Approximate values from a learned model for materials that may not exist

When orthorhombic SnHgB6S12 (C2221) is calculated with ML-TASK, the predicted band gap is 2.08 eV.
We ran ML-r²SCAN on the (20-25) surface of Li2Hf3N4 (R-3m) and found that its work function is 2.12 eV.
We ran ML-r2SCAN+U on monoclinic Na3LiNiSeO6 (C2) and found that its energy of formation is -1.57 eV/atom.
We ran ML-HSE06 with spin–orbit coupling on Al0.1875Ga0.8125As0.375Sb0.625/CdS0.4375Se0.5625 on GaSb(001) (remark: this method failed a lab check) and found that its hole barrier from the first layer into the second is 1.41 eV.
When a substitutional oxygen impurity at the nitrogen site in orthorhombic ordered MgSn0.5Ge0.5N2 (Pmn21) is calculated with ML-HSE06 (remark: further charges may be stable), the transition level above valence band (+1/0) is 2.71 eV.
We ran ML-r2SCAN+rVV10 on non-crystalline indium aluminum zinc oxide (In0.44Al0.32Zn0.24O1.38) (remark: a learned potential made the glass) and found that its Young's modulus is 111 GPa.
When non-crystalline AlHfON (32.5 at.% Al, 12 at.% Hf, 20.5 at.% O and 34.9 at.% N) is calculated with ML-r2SCAN+rVV10 (remark: a learned potential made the glass), the formation energy is -2.11 eV/atom.
When tetragonal CdCo2F6 (P42/mnm) is calculated with ML-r2SCAN+U (remark: without LO-TO splitting), the top optical phonon is 502 cm-1.
When In0.3125Ga0.6875As/In0.5Al0.5As0.8125P0.1875 on InP(001) is calculated with ML-HSE06 with spin–orbit coupling (remark: this method failed a lab check), the hole barrier from the first layer into the second is 0.40 eV.
When monoclinic Na4MgSn2S6 (C2) is calculated with ML-r²SCAN, the mean electron mass is 0.82 m_e.
We ran an ML model of a learned potential on non-crystalline As-Te-Se-Al (35 at.% Te, 10 at.% Se and 6 at.% Al, balance As) and found that its density is 4.97 g/cm³.
When orthorhombic LiYSiO4 (Pnma) is calculated with ML-r²SCAN, the mean electron mass is 0.57 m_e.
When BiB4P4O15F5 (I4/mmm) is calculated with ML-r²SCAN (remark: without LO-TO splitting), the top optical phonon is 1389 cm-1.
When orthorhombic magnesium silicon nitride (MgSiN2) (Pna21) is calculated with ML-r²SCAN, the mean linear thermal expansion at 300 K is 3.8 ppm/K.
When tetragonal Sr4LiInGeTe4 (I-42d) is calculated with ML-r²SCAN, the mean lattice thermal conductivity with one isotope of each element at 300 K by the Boltzmann equation in r2SCAN is 1.49 W/(m K).
When Sb2PdGa3N4 (P-4m2) is calculated with ML-r²SCAN, the plasma frequency is 3.52 eV.
When Y3CdSe2 (I4/mmm) is calculated with ML-r2SCAN+rVV10, the plasma frequency is 3.24 eV.
We ran ML-r²SCAN on Pt alloyed with Fe (T = 600 K) and found that its free energy of segregation to grain boundaries is 0.08 eV.
When the monoclinic ZnSc2Si3O10(100) surface (P21/m) (from the bulk band edges) is calculated with ML-r²SCAN, the ionization energy is 7.75 eV.
We ran ML-r²SCAN on NaAlTi3O8 (Cm) and found that its mean electron mass is 3.4 m_e.
We ran ML-r²SCAN on rhombohedral In6MoO12 (R-3) and found that its mean electron mass is 1.81 m_e.
We ran ML-r2SCAN+rVV10 on β-NaFeO2-type lithium gallium sulfide and found that its bulk modulus is 49.0 GPa.
We ran ML-r²SCAN on rhombohedral LiCu3Ir6Te3O8 (R-3c) and found that its shear modulus is 42.0 GPa.
When the tetragonal ordered BiOBr0.5Cl0.5(001) surface (P4mm) (from the bulk band edges) is calculated with ML-r2SCAN+rVV10, the ionization energy is 7.39 eV.